A machine-learned model estimated all of the following values to approximate the stated functional; they are not calculations or measurements. Some random noise has been added.

Within the ML-HSE06 approximation, the binding energy (positive if they attract) (between neutral defects) for Sb on O's site next to interstitial Pd in wurtzite ZnO (P63mc) takes the value 1.8 eV.
ML-HSE06 complex binding energy (positive if bound) for neutral defects for an interstitial nitrogen atom adjacent to a hydrogen-for-phosphorus substitution in ZB indium monophosphide: 3.2 eV.
With the ML-HSE06 functional, the binding energy (positive if they attract) (between neutral defects) for a defect pair of the Ag interstitial and the Na interstitial (Agᵢ–Naᵢ) in ceria (CeO₂) (Fm3̄m) works out to 0.96 eV.
If you need the pairing energy (neutral pair from neutral constituents, positive means attraction) for the Ru(i)–V(O) complex in cubic yttrium oxide, ML-HSE06 gives 3.0 eV.
System: a vacancy of O next to interstitial Mo in rhombohedral LaAlO3 (R-3c); functional: ML-HSE06; binding energy Eb (neutral pair from neutral constituents, energy cost of separating the pair): about 3.3 eV.
Note on lanthanum on the W sublattice as a nearest neighbour of tantalum on the W sublattice in single-layer tungsten disulfide: binding energy (neutral pair relative to its separate neutral parts, positive if bound) with ML-HSE06 is about 0.61 eV.
With exchange and correlation described by ML-HSE06, the pair binding energy (energy of the isolated neutral defects minus that of the neutral pair) for the In_W substitutional defect as a nearest neighbour of lanthanum on the W sublattice in single-layer tungsten disulfide is 0.60 eV.
For the vacancy–manganese complex (V_Se–Mn_W) in 2H-WSe2, the binding energy (positive if they attract) (between neutral defects) at the ML-HSE06 level of theory is 0.9 eV.
In ML-HSE06, the binding energy (positive if they attract) (between neutral defects) associated with interstitial Na next to interstitial O in zinc-blende ZnSe (F-43m) is about 2.1 eV.
The complex binding energy for neutral defects (positive = bound) obtained with ML-HSE06 for Fe on Ti's site next to Ga on Ti's site in anatase TiO2 (I41/amd) is about 0.49 eV.
As for a Nb–Ba defect pair (Nb_{i}–Ba_{Ga}) in wurtzite gallium(III) nitride (P6_3mc, hexagonal), the pair binding energy (energy cost of separating the pair) for neutral defects with ML-HSE06 comes out at about 3.9 eV.
For a Cl–Cd defect pair (Cl_O–Cd_Be) in wurtzite BeO, we find the ML-HSE06 E_b for neutral defects (energy released on pairing) to be 0.8 eV.
Entry for the complex formed by Br on the O site and Ca on the La site in A-lanthanum(III) oxide: ML-HSE06 binding energy for neutral pair from neutral constituents (> 0 is attractive) = 4.8 eV.
At the ML-HSE06 level, the binding energy (neutral defects, energy released on pairing) for the Ni-Sc pair (Ni_i–Sc_i) in cadmium telluride is 1.4 eV.
Within the ML-HSE06 approximation, the neutral-state binding energy for the first-neighbour pair formed by the hafnium-on-Te substitution and a single zirconium adatom in single-layer molybdenum ditelluride takes the value 1.1 eV.
The ML-HSE06 prediction for the binding energy (positive if they attract) (between neutral defects) of the Li–vacancy complex (Li(Si)–V(C)) in 3C-CSi is about 4.3 eV.
As for Ni on Hf's site next to Sr on Hf's site in HfSiO4 (I41/amd), the pair binding energy (positive if bound) for neutral pair from neutral constituents with ML-HSE06 comes out at 0.1 eV.
We report the ML-HSE06 binding energy (positive if they attract) (between neutral defects) for Na_i–Sb_Si in quartz (SiO2) (#154) as 1.8 eV.
